Estimated by a model fitted to DFT

Ag(001)/LiCl(110) (rock salt structure) stack
functional: ML-estimated r2SCAN+rVV10
remark: this method failed a lab check: a work of adhesion's change between two substrates
work of separation W_sep: 0.46 J/m^2

bcc W(110) on top of DyH₂(110)
functional: ML-estimated r2SCAN+rVV10
work of separation W_sep: 2.6 J/m^2

YZn(100) on top of MgAu(110)
functional: ML-estimated r2SCAN+rVV10
work of separation W_sep: 2.31 J/m^2

W₂B(001) on top of Pd₃Sn(110)
functional: ML-estimated r2SCAN+rVV10
work of separation W_sep: 4.39 J/m^2

bcc W(100) on top of AgInSe₂(110)
functional: ML-estimated r2SCAN+rVV10
remark: this method failed a lab check: work of separation
work of separation W_sep: 2.5 J/m^2

Ni₂Si(100) on top of Dy(101̄0)
functional: ML-estimated r2SCAN+rVV10
work of separation W_sep: 3.68 J/m^2

Ni₂In₃(011̄1) on top of Ta₂C(011̄1)
functional: ML-estimated r2SCAN+rVV10
work of separation W_sep: 2.77 J/m^2

PdCoO₂(011̄2) on top of Sb₂TeSe₂(0001)
functional: ML-estimated r2SCAN+rVV10
remark: this method failed a lab check: work of separation
work of separation W_sep: 0.54 J/m^2

Ir(111) on top of Ta₃B₂(111)
functional: ML-estimated r2SCAN+rVV10
work of separation W_sep: 5.54 J/m^2

CaCN₂(011̄2) on top of SrSiO₃(111̄)
functional: ML-estimated r2SCAN+rVV10
work of separation W_sep: 0.72 J/m^2

Ta₃AlC₂(0001) on top of K₃Bi(0001)
functional: ML-estimated r2SCAN+rVV10
remark: this method failed a lab check: work of separation
work of separation W_sep: 0.89 J/m^2

LaSn₃(110) on top of AlInAs₂(100) [zincblende (110)]
functional: ML-estimated r2SCAN+rVV10
remark: this method failed a lab check: work of separation
work of separation W_sep: 1 J/m^2

Li₂ZrF₆(101̄1) on top of Nb₂O₅(001)
functional: ML-estimated r2SCAN+rVV10
work of separation W_sep: 1.47 J/m^2

Pm-3m PdCu3(100) on P21/m HfSe3(001)
functional: ML-estimated r2SCAN+rVV10
remark: this method failed a lab check: work of separation
work of separation W_sep: 1.47 J/m^2

Pt(100) on top of Ir₂P(111)
functional: ML-estimated r2SCAN+rVV10
work of separation W_sep: 4.05 J/m^2

Nb₅Se₄(110) on top of ZrH₂(112)
functional: ML-estimated r2SCAN+rVV10
work of separation W_sep: 1.53 J/m^2

Pd₇Se₂(001) on top of InGaAs₂(112) [zincblende (110)]
functional: ML-estimated r2SCAN+rVV10
remark: this method failed a lab check: work of separation
work of separation W_sep: 2.01 J/m^2

MoP(0001) on top of YCu₅(112̄1)
functional: ML-estimated r2SCAN+rVV10
work of separation W_sep: 3.76 J/m^2

Hf₂S(0001) on top of AuSn₄(001)
functional: ML-estimated r2SCAN+rVV10
work of separation W_sep: 3.02 J/m^2

MgAu(110) on top of MgAl₂Se₄(0001)
functional: ML-estimated r2SCAN+rVV10
remark: this method failed a lab check: work of separation
work of separation W_sep: 0.36 J/m^2

Pt₃Sn(111)/Sc₂Si₂O₇(110) (thortveitite structure) stack
functional: ML-estimated r2SCAN+rVV10
remark: this method failed a lab check: a work of adhesion's change between two substrates
work of separation W_sep: 0.71 J/m^2

rhombohedral LaAlO₃(112̄0) on top of Ar(110)
functional: ML-estimated r2SCAN+rVV10
work of separation W_sep: 0.19 J/m^2

Fm-3m Co(100) on P63/mmc PtSb(10-10)
functional: ML-estimated r2SCAN+rVV10
work of separation W_sep: 2.32 J/m^2

Nb₃Te(110) on top of AlSb(110)
functional: ML-estimated r2SCAN+rVV10
remark: this method failed a lab check: work of separation
work of separation W_sep: 2.99 J/m^2